Surrogate-model predictions

When the WC(11-20) (P-6m2)/Nb3Pt(110) (Pm-3n) interface is calculated with ML-r²SCAN+rVV10, the separation work is 5 J/m². We ran ML-r²SCAN+rVV10 on TiO2(001) (brookite type) with a Pd(111) overlayer (remark: this method failed a lab check: a work of adhesion's change between two substrates) and found that its ideal work of separation (W_sep) is 1.2 J/m². We ran ML-r²SCAN+rVV10 on the Zr9S2(001) (I4_1/amd)/TaN(100) (Fm-3m) interface and found that its separation work is 3.2 J/m². When the HoRh(111) (Pm-3m)/SnO2(101) (P4_2/mnm) interface is calculated with ML-r²SCAN+rVV10 (remark: this method failed a lab check: work of separation), the separation work is 3.6 J/m². We ran ML-r²SCAN+rVV10 on the KO(110) (Cmce)/SrSe(100) (Fm-3m) interface and found that its separation work is 0.4 J/m². When I4/mcm Fe2B(101) on P4/nmm AgLaOS(001) is calculated with ML-r²SCAN+rVV10 (remark: this method failed a lab check: work of separation), the separation work is 1.9 J/m². When the Ir2Si(010) (Pnma)/LuNiSb(110) (F-43m) interface is calculated with ML-r²SCAN+rVV10 (remark: this method failed a lab check: work of separation), the separation work is 3.4 J/m². When SiO2(001) (α-cristobalite type) with a Sc(0001) overlayer is calculated with ML-r²SCAN+rVV10 (remark: this method failed a lab check: a work of adhesion's change between two substrates), the ideal work of separation (W_sep) is 3.2 J/m². We ran ML-r²SCAN+rVV10 on Fdd2 Ba3P4(100) on I41/amd Mg2NF(001) and found that its separation work is 0.8 J/m². When the ZrAl3(001) (I4/mmm)/CuAlTe2(001) (I-42d) interface is calculated with ML-r²SCAN+rVV10 (remark: this method failed a lab check: work of separation), the separation work is 1.4 J/m². When the AlP(110) (F-43m)/KAs(001) (P2_12_12_1) interface is calculated with ML-r²SCAN+rVV10, the separation work is 0.4 J/m². When the TaIr3(111) (Pm-3m)/TmTl(111) (Pm-3m) interface is calculated with ML-r²SCAN+rVV10, the separation work is 3.5 J/m². We ran ML-r²SCAN+rVV10 on Fm-3m Cu(110) on Immm Sr2PdO3(001) (remark: this method failed a lab check: work of separation) and found that its separation work is 1.4 J/m². We ran ML-r²SCAN+rVV10 on the Hf3Te2(001) (I4/mmm)/RbSmS2(0001) (R-3m) interface (remark: this method failed a lab check: work of separation) and found that its separation work is 0.2 J/m². When Fm-3m Co2FeAl(110) on Pm-3m YPt3(111) is calculated with ML-r²SCAN+rVV10, the separation work is 3.6 J/m². When the PtS(110) (P4_2/mmc)/SnO2(100) (P4_2/mnm) interface is calculated with ML-r²SCAN+rVV10, the separation work is 1.2 J/m². When P42/mnm Ti2N(111) on I-42m Cu2ZnSiTe4(103) is calculated with ML-r²SCAN+rVV10 (remark: this method failed a lab check: work of separation), the separation work is 2.3 J/m². We ran ML-r²SCAN+rVV10 on P4132 Ta3Al2C(110) on Pm-3n V3Sb(110) and found that its separation work is 5.6 J/m². When the AlB2(10-12) (P6/mmm)/ScGe(111) (Cmcm) interface is calculated with ML-r²SCAN+rVV10, the separation work is 2 J/m². When Fm-3m HfN(100) on P63/mmc Er(0001) is calculated with ML-r²SCAN+rVV10, the separation work is 2.5 J/m². When the TmIn3(100) (Pm-3m)/V3Ge(110) (Pm-3n) interface is calculated with ML-r²SCAN+rVV10, the separation work is 3.5 J/m². When the NbAs(001) (I4_1md)/NiTiO3(10-11) (R-3) interface is calculated with ML-r²SCAN+rVV10 (remark: this method failed a lab check: work of separation), the separation work is 2.4 J/m². When Pm-3m CoGa(110) on F-43m SiGe(110) is calculated with ML-r²SCAN+rVV10 (remark: this method failed a lab check: work of separation), the separation work is 2.5 J/m². We ran ML-r²SCAN+rVV10 on the CoPt(001) (P4/mmm)/MgTe2(100) (Pa-3) interface (remark: this method failed a lab check: work of separation) and found that its separation work is 2.2 J/m². We ran ML-r²SCAN+rVV10 on the MnSb(10-11) (P6_3/mmc)/NaF(100) (Fm-3m) interface (remark: this method failed a lab check: work of separation) and found that its separation work is 0.4 J/m². We ran ML-r²SCAN+rVV10 on the Fe(100) (Im-3m)/C(111) (Fd-3m) interface (remark: this method failed a lab check: work of separation) and found that its separation work is 4.4 J/m². When the ScPtSb(100) (F-43m)/TlInTe2(211) (I4/mcm) interface is calculated with ML-r²SCAN+rVV10, the separation work is 1 J/m². When the Al(111) (Fm-3m)/BaHfN2(001) (P4/nmm) interface is calculated with ML-r²SCAN+rVV10 (remark: this method failed a lab check: work of separation), the separation work is 1 J/m². We ran ML-r²SCAN+rVV10 on the CdSe(110) (F-43m)/Rh2S3(001) (Pbcn) interface and found that its separation work is 0.8 J/m². When the Mo3Si(110) (Pm-3n)/Ba2Nb5O9(001) (P4/mmm) interface is calculated with ML-r²SCAN+rVV10, the separation work is 2.5 J/m². We ran ML-r²SCAN+rVV10 on the Mg(10-11) (P6_3/mmc)/Ni3Se2(10-11) (R32) interface and found that its separation work is 1.4 J/m². When the Fe2B(001) (I4/mcm)/C(0001) (P6_3/mmc) interface is calculated with ML-r²SCAN+rVV10, the separation work is 1 J/m².